Calculated results with some random noise added

Compound & Space group & System & Theory & Remark & Result \\
\hline
GeO2 & P3121 & Zr_int [+4], α-quartz & approximate r2SCAN & - & migration enthalpy (along [0 0 1]) 1.02 eV \\
SiC & P63mc & interstitial Be atom [+2], 4H & approximate r2SCAN & - & migration barrier (within the (0 0 1) plane) 2.16 eV \\
β-Ga2O3 & - & interstitially diffusing Mn in charge state +3, unpaired electrons: 4 & approximate r2SCAN & - & kinetic barrier to long-range diffusion (along [0 1 0]) 0.71 eV \\
Y3Al5O12 & Ia-3d & migration of interstitial C, garnet, charge +4 & approximate r2SCAN & - & hopping barrier for long-range diffusion (in all three dimensions) 1.36 eV \\
zinc-blende AlAs & - & interstitial Ge atoms, q = 0 & approximate r2SCAN & - & migration barrier (in all three dimensions) 0.49 eV \\
Al2O3 & C2/m & Sn atom at an interstitial site in the +4 charge state, θ-phase & approximate r2SCAN & r2SCAN's barrier changed by +0.51 eV from the smaller supercell to the larger, so it may not be converged in the cell's size; In r2SCAN a form with the displaced host atom further from the guest, or the host further rearranged, lies up to 0.4 eV below the lowest compact form; The r2SCAN search in 100 sites also met a path whose top is at only about 1.6 eV & rate-limiting migration barrier (along [0 0 1]) 2.42 eV \\
Si3N4 & P63/m & interstitial Ga atoms, q = +1, β-phase & approximate r2SCAN & - & migration barrier (along [0 0 1]) 0.01 eV \\
BN & P63/mmc & vacancy-mediated fluorine diffusion, hexagonal, on N's site, paired with a vacancy of N, charge +3 & approximate r2SCAN & r2SCAN's barrier changed by -0.39 eV from the smaller supercell to the larger, so it may not be converged in the cell's size; The guest and the vacancy have formal charges of one sign, so they may repel, and be kept together only by the definition; At the highest saddle the closed shell isn't the lowest electronic state & migration enthalpy (in all three dimensions) 4.58 eV \\
LaAlO3 & R-3c & interstitial H atoms in charge state -1, rhombohedral & approximate r2SCAN & - & migration enthalpy (within the (0 0 1) plane) 1.31 eV \\
ZrO2 & P21/c & C(i) in charge state +4, monoclinic & approximate r2SCAN & - & migration energy (along [0 0 1]) 1.15 eV \\
CdTe & F-43m & interstitial Ni diffusion, zinc-blende, charge 0 & approximate HSE06 & The lowest form's or the saddle's largest moves, in the smaller cell and then in HSE06, add up to over 0.8 Å, so HSE06's value is less sure & migration barrier (in all three dimensions) 0.21 eV \\
rhombohedral LiTaO3 & - & +1 state of the interstitial Cl atom & approximate r2SCAN & - & migration barrier (in all three dimensions) 1 eV \\
SiGe & F-43m & N_i in the -1 charge state, ordered zinc-blende & approximate HSE06 & - & activation energy for migration (in all three dimensions) 1.19 eV \\
GaN & P63mc & Be interstitial, q = +2, wurtzite & approximate r2SCAN & - & long-range migration barrier (within the (0 0 1) plane) 0.91 eV \\
AlN & P63mc & gallium hopping via vacancies, wurtzite, on Al's site, paired with a vacancy of Al, charge -3 & approximate r2SCAN & - & hopping barrier for long-range diffusion (within the (0 0 1) plane) 2.09 eV \\
cuprite Cu2O & - & interstitially diffusing Au in the -1 charge state & approximate r2SCAN & The lowest form's or the saddle's largest moves, in the smaller cell and then in HSE06, add up to over 0.8 Å, so HSE06's value is less sure & migration enthalpy (in all three dimensions) 0.36 eV \\
BeO & P63mc & O-site S with an adjacent O vacancy in charge state +2, wurtzite & approximate HSE06 & - & rate-limiting migration barrier (within the (0 0 1) plane) 2.42 eV \\
ZnSe & F-43m & bromine migration by the interstitial mechanism, zinc-blende, charge +1 & approximate r2SCAN & - & long-range migration barrier (in all three dimensions) 0.57 eV \\
tetragonal SrTiO3 & - & interstitial Br atoms [-1] & approximate r2SCAN & r2SCAN's barrier changed by +0.34 eV from the smaller supercell to the larger, so it may not be converged in the cell's size & migration barrier (in all three dimensions) 1.87 eV \\
crystalline InGaZnO4, with Ga and Zn ordered in rows & - & F(i) carrying total charge -1 & approximate r2SCAN & - & long-range migration barrier (along [0 1 0]) 1.32 eV \\
zinc-blende BAs & - & Ge_B with a neighbouring V_B carrying total charge -2 & approximate HSE06 & - & migration barrier (in all three dimensions) 3.86 eV \\
TiO2 & I41/amd & migration of interstitial hafnium, anatase, charge +4 & approximate r2SCAN & - & migration energy (in all three dimensions) 2.02 eV \\
La2O3 & P-3m1 & Al atom at an interstitial site in the +3 charge state, hexagonal & approximate HSE06 & The lowest form distorts the whole of the smaller supercell, so paths through it had only the larger one's lighter search; The lowest form's or the saddle's largest moves, in the smaller cell and then in HSE06, add up to over 0.8 Å, so HSE06's value is less sure & migration enthalpy (within the (0 0 1) plane) 1.26 eV \\
Y2O3 & Ia-3 & Ta(i) in charge state +5, bixbyite & approximate HSE06 & r2SCAN's barrier changed by -0.42 eV from the smaller supercell to the larger, so it may not be converged in the cell's size; In r2SCAN a form with the displaced host atom further from the guest, or the host further rearranged, lies up to 0.8 eV below the lowest compact form & migration enthalpy (in all three dimensions) 1.75 eV \\
GaSb & F-43m & Al migration by the interstitial mechanism, zinc-blende, charge +1 & approximate r2SCAN & - & migration barrier (in all three dimensions) 1.71 eV \\
SiO2 & P3221 & mobile interstitial Zn carrying total charge 0, α-quartz & approximate HSE06 & - & rate-limiting migration barrier (along [0 0 1]) 0.06 eV \\
hafnon, HfSiO4 & - & Ti in interstitial configuration in charge state +2, unpaired electrons: 2 & approximate r2SCAN & - & energy barrier for diffusion (excluding formation) (along [0 0 1]) 0.44 eV \\
ZrN & - & Pd on Zr moving with a neighbouring V_Zr, rock-salt & approximate r2SCAN & - & migration barrier (in all three dimensions) 2.84 eV \\
Ag & - & Ta_Ag bound to a nearest-neighbour Ag vacancy, fcc & approximate r2SCAN & The lowest form has the vacancy as far from the guest as the definition allows, so they may repel, and be kept together only by the definition & hopping barrier for long-range diffusion (in all three dimensions) 0.72 eV \\
InGaAs2 & P-4m2 & interstitial Ag diffusion, ordered zinc-blende, charge +1 & approximate HSE06 & - & hopping barrier for long-range diffusion (in all three dimensions) 0.06 eV \\
orthorhombic Si2N2O & - & Fe interstitial with charge 0, unpaired electrons: 2 & approximate r2SCAN & - & migration barrier (along [0 0 1]) 0.34 eV \\
zinc-blende GaAs & - & S_As + V_As complex with charge -2 & approximate r2SCAN & - & migration barrier (in all three dimensions) 2.75 eV \\